Estimates from a network trained on simulations for known or invented materials (not calculations):

KLuSiS4 (100) [P21, monoclinic] | ML-r2SCAN | IP: 4.75 eV
non-crystalline Al0.53Si0.47O0.2N1.03 | ML-r2SCAN with HSE06's shift (remark: a learned potential made the glass; this method failed a lab check) | predicted Tauc optical gap: 4.47 eV
TiAl(101) deposited on LaGaO3(120) | ML-r2SCAN+rVV10 with HSE06 band edges | E_c − E_F at the interface: 1.69 eV
NaTa0.25Sb0.75O3/PbGeO3 heterojunction (substrate: BiAlO3(001)) | an ML model of a dielectric-dependent hybrid with spin–orbit coupling (remark: this method failed a lab check) | conduction band offset E_c(PbGeO3) − E_c(NaTa0.25Sb0.75O3): -2.13 eV
BaBe(CO3)2 [R-3, rhombohedral] | ML-r2SCAN | hole mass: 3.3 m_e
amorphous ZrO2 covered by Ta3Mo, with 2 interfacial O atoms per nm² | ML-r2SCAN (remark: a learned potential made the glass; this method failed a lab check) | effective work function (EWF): 3.92 eV
non-crystalline La0.54Si0.46O0.47N0.84 | ML-r2SCAN+rVV10 (remark: a learned potential made the glass) | elastic modulus (E): 102 GPa
Zr4Sc8Mo4C10N5 [P4/mmm, tetragonal], neutral vacant N site (Va_N), N-rich | ML-r2SCAN | defect formation energy: 2.38 eV
K2B3O4F3 [P21/c, monoclinic] | ML-r2SCAN (remark: without LO-TO splitting) | highest-frequency Γ mode without LO–TO splitting: 1463 1/cm
Cd4BeS5 [I-4, tetragonal], vanadium substituting for Cd, in the growth that favours it most | ML-r2SCAN with HSE06 band edges (remark: further charges may be stable) | ΔH_f (E_F = E_VBM + E_g/2): 0.64 eV
Gd4Y2Be3O12 [C2/m] | ML-HSE06 | predicted bandgap energy: 5.28 eV
non-crystalline (La2O3)0.785(Al2O3)0.084(ZrO2)0.131 | ML-r2SCAN+rVV10 (remark: a learned potential made the glass) | energy of formation: -3.65 eV atom⁻¹
CdSe0.375Te0.625/CdTe heterojunction (substrate: CdTe(110)) | ML-HSE06 with spin–orbit coupling (remark: this method failed a lab check) | conduction band offset E_c(CdTe) − E_c(CdSe0.375Te0.625): 0.42 eV
In0.8125Ga0.1875As0.8125Sb0.1875/Al0.5Ga0.5As0.8125Sb0.1875 on GaSb(001) | ML-HSE06 with spin–orbit coupling (remark: this method failed a lab check) | conduction band offset E_c(Al0.5Ga0.5As0.8125Sb0.1875) − E_c(In0.8125Ga0.1875As0.8125Sb0.1875): 0.69 eV
AlAs0.1875P0.8125/AlP0.9375Sb0.0625 heterojunction (substrate: Cd0.0625Mg0.9375Se(110)) | ML-HSE06 with spin–orbit coupling (remark: this method failed a lab check) | valence band offset E_v(AlAs0.1875P0.8125) − E_v(AlP0.9375Sb0.0625): -0.18 eV
non-crystalline SnO2–In2O3–ZnO (82 mol% SnO2, 12.4 mol% In2O3, 5.6 mol% ZnO) | ML-r2SCAN+rVV10 (remark: a learned potential made the glass) | volumetric mass density: 6.63 g/cm³
AlGaTeOsO8 [I41md, tetragonal] | ML-r2SCAN | high-frequency dielectric constant: 5.99
NbON [P21/c, monoclinic], H interstitial (H_i) | ML-r2SCAN with HSE06 band edges (remark: further charges may be stable) | acceptor level (-1/0) above E_v: 2.80 eV
K2Ba3MnMo3O13 [C2, monoclinic] | ML-r2SCAN | predicted bandgap energy: 0.11 eV
Y2O2S [Pnnm, orthorhombic] | ML-HSE06 | high-frequency dielectric constant: 4.59
a-W70Si20Hf10 | ML-r2SCAN (remark: a learned potential made the glass) | energy of formation: 0.15 eV atom⁻¹
Ru(0001) deposited on La2SiO5(−101) | ML-r2SCAN+rVV10 with HSE06 band edges | E_c − E_F at the interface: 2.82 eV
Ta2N3 [P-4m2, tetragonal], neutral vacant N site (Va_N), N-rich | ML-r2SCAN+rVV10 | defect formation energy: 2.39 eV
MnRh3Zn3 (01-12) [R-3m, rhombohedral] | ML-r2SCAN | work function φ: 4.43 eV